| Compound | Space group | System | Theory | Ionization potential (IP) [eV] |
|---|---|---|---|---|
| Cd3Ge4P6(10-1) | No. 11 | from the bulk band edges | ML-DFT-HSE06 | 4.74 |
| C2H5N3NaO4PS(100) | No. 2 | from the bulk band edges | ML-DFT-HSE06 | 6.58 |
| SrVO2(001) | No. 14 | from the bulk band edges | ML-DFT-HSE06 | 2.85 |
| Ni3Sb4O6F6(411) | No. 217 | from the bulk band edges | ML-DFT-HSE06 | 7.00 |
| IrAs2 | P21/c | (001) surface, from the bulk band edges | ML-DFT-r2SCAN | 5.23 |
| Na2MnNpSe4(111) | No. 10 | from the bulk band edges | ML-DFT-HSE06 | 5.10 |
| PtTi3O8(01-1) | No. 2 | from the bulk band edges | ML-DFT-HSE06 | 7.86 |
| LiSH·H2O(201) | No. 12 | from the bulk band edges | ML-r²SCAN+U | 6.04 |
| BaCdSbF(101) | No. 129 | from the bulk band edges | ML-DFT-HSE06 | 3.54 |
| Mg2Ge2AsP3 | C2 | (100) surface, from the bulk band edges | ML-DFT-r2SCAN | 5.59 |
| Al6MoO12 | R-3 | (31-42) surface, from the bulk band edges | ML-DFT-HSE06 | 8.62 |
| LaV3O6(11-20) | No. 173 | from the bulk band edges | ML-DFT-r2SCAN | 4.21 |
| Sc(NO3)(OH)2 | P21 | (100) surface, from the bulk band edges | ML-DFT-HSE06 | 8.90 |
| MgNb2O6 | P42/mnm | (110) surface, from the bulk band edges | ML-DFT-HSE06 | 8.32 |
| Np2N2Se(10-10) | No. 164 | from the bulk band edges | ML-DFT-r2SCAN | 4.69 |
| YIr2O6(0001) | No. 162 | from the bulk band edges | ML-DFT-HSE06 | 5.47 |